A fitted model's guesses (not calculations).

HgMgS2 (space group P-4m2); ML-r2SCAN and r2SCAN+rVV10; low-frequency dielectric constant: 11.7
ErKC2Cl10 (space group I-4); ML-r2SCAN and r2SCAN+rVV10; low-frequency dielectric constant: 5.53
ThAlGa3MgN6 (space group P1); ML-PBEsol; low-frequency dielectric constant: 14.8
Li3AgSb2Se6 (space group Imm2); ML-r2SCAN+rVV10 and HSE06; low-frequency dielectric constant: 23.6
RhBaNaH6 (space group F-43m); ML-r2SCAN; low-frequency dielectric constant: 9.9
Ga2CaTe4 (space group Fddd); ML-r2SCANh; low-frequency dielectric constant: 13.6
SnSc2O4 (space group P21/c); ML-r2SCAN; low-frequency dielectric constant: 25.8
RaPt(VO4)2 (space group C2/m); ML-r2SCAN; low-frequency dielectric constant: 10.6
HoGaO3 (space group R-3); ML-r2SCAN; low-frequency dielectric constant: 17.2
CaSrSe2 (space group P4/nmm); ML-r2SCAN and r2SCAN+rVV10; low-frequency dielectric constant: 11.0
TiZr2S6 (space group I222); ML-r2SCAN and r2SCAN+rVV10; low-frequency dielectric constant: 51.5
GeTe3MoW3Se7 (space group P3m1); ML-r2SCAN and r2SCAN+rVV10; low-frequency dielectric constant: 13.6
V2MgSiO8 (space group I-42d); ML-r2SCAN+U, with HSE06's ε∞; low-frequency dielectric constant: 6.7
Ir4Hg3Co2S12 (space group Fd-3m); ML-r2SCAN; low-frequency dielectric constant: 16.8
NiCd2O3 (space group P-3m1); ML-r2SCAN+U and HSE06; low-frequency dielectric constant: 15.4
MoNbO4 (space group P-1); ML-r2SCAN+U and HSE06; low-frequency dielectric constant: 21.2
CuH10C10P2O2Cl (space group C2); ML-r2SCAN and r2SCAN+rVV10; low-frequency dielectric constant: 3.92
AlGaHgSe4 (space group I-4); ML-r2SCAN and r2SCAN+rVV10; low-frequency dielectric constant: 11.4
Zr2ON2 (space group P1); ML-r2SCANh; low-frequency dielectric constant: 26.3
GdAuO3 (space group Cmmm); ML-r2SCAN; low-frequency dielectric constant: 14.1
CdAl2O4 (space group R-3); ML-r2SCAN; low-frequency dielectric constant: 6.52
InCuGeTe4 (space group I-4); ML-r2SCAN and r2SCAN+rVV10; low-frequency dielectric constant: 14.9
Ca4Te3S (space group P2/c); ML-r2SCAN+rVV10 and HSE06; low-frequency dielectric constant: 11.9
TiAg2SrO4 (space group I222); ML-r2SCAN; low-frequency dielectric constant: 14.6